Machine-learning estimates, not calculations

[ML-r²SCAN+rVV10] P4/nmm InBi(001)/Fm3̄m BaTe(100) (remark: this method failed a lab check: work of separation): work of separation = 0.39 J/m2
[ML-r²SCAN+rVV10] I4̄2d CuGaSe₂(101)/Pm3̄m CsAu(110): work of separation = 0.64 J/m2
[ML-r²SCAN+rVV10] P63/mmc Be(10-10) on Fm-3m Rh2P(110): work of separation = 3.39 J/m2
[ML-r²SCAN+rVV10] Pm-3m TaIr3(110) on Fm-3m InTe(111): work of separation = 2.73 J/m2
[ML-r²SCAN+rVV10] R3̄m RbDyO₂(0001)/Pnma SrCO₃(001): work of separation = 0.57 J/m2
[ML-r²SCAN+rVV10] Pnma MoO₃(100)/F4̄3m NbFeSb(100): work of separation = 2.1 J/m2
[ML-r²SCAN+rVV10] Pm-3m NdZn(100) on P6/mmm BaAg5(11-21): work of separation = 1.93 J/m2
[ML-r²SCAN+rVV10] P63/mmc Ho(10-10) on P63/mmc Zr(0001): work of separation = 2.85 J/m2
[ML-r²SCAN+rVV10] I4/mmm VNi₃(101)/I4/mcm Co₂B(101): work of separation = 5.49 J/m2
[ML-r²SCAN+rVV10] P4/mmm CoPt(100) on P4/nmm LaCuOS(001) (remark: this method failed a lab check: work of separation): work of separation = 2.57 J/m2
[ML-r²SCAN+rVV10] P6₃/mmc MoTe₂(0001)/Fm3̄m K₂O(111): work of separation = 0.23 J/m2
[ML-r²SCAN+rVV10] Fm3̄m Ag(100)/I4/mmm Sr₃Ti₂O₇(001) (remark: this method failed a lab check: work of separation): work of separation = 0.72 J/m2
[ML-r²SCAN+rVV10] P6₃/mmc TaS₂(0001)/F4̄3m GaAs(100) (remark: this method failed a lab check: work of separation): work of separation = 0.56 J/m2
[ML-r²SCAN+rVV10] R3̄m HgIn(011̄2)/P4₁2₁2 SiO₂(100) (remark: this method failed a lab check: work of separation): work of separation = 1.55 J/m2
[ML-r²SCAN+rVV10] P4₂/mnm IrO₂(110)/Fd3̄m YIr₂(111): work of separation = 3.95 J/m2
[ML-r²SCAN+rVV10] P-6m2 MoP(10-11) on R-3c Cr2O3(0001) (remark: this method failed a lab check: work of separation): work of separation = 2.07 J/m2
[ML-r²SCAN+rVV10] Fd3̄m Si(111)/R3̄m RbErO₂(101̄4): work of separation = 1.32 J/m2
[ML-r²SCAN+rVV10] F4̄3m InP(110)/I4̄2d MgGeAs₂(001): work of separation = 1.3 J/m2
[ML-r²SCAN+rVV10] I4₁/amd YSi₂(001)/I4₁/amd HfSiO₄(100) (remark: this method failed a lab check: work of separation): work of separation = 0.7 J/m2
[ML-r²SCAN+rVV10] Im3̄m W(100)/P2₁/m MoTe₂(001): work of separation = 2.15 J/m2
[ML-r²SCAN+rVV10] P3m1 CuScS₂(112̄0)/P4₂/mnm MgF₂(110): work of separation = 1.08 J/m2
[ML-r²SCAN+rVV10] Fm3̄m Au(100)/P6/mmm SrAg₅(101̄0): work of separation = 2.44 J/m2
[ML-r²SCAN+rVV10] P63/mmc Ru(0001) on I41/amd Zr9S2(101): work of separation = 4.42 J/m2
[ML-r²SCAN+rVV10] Ca(111)/Mo-terminated rhombohedral MoB2-structured MoB₂(0001) stack (remark: this method has passed no lab check, and failed one on pairs that react): work of separation = 2.23 J/m2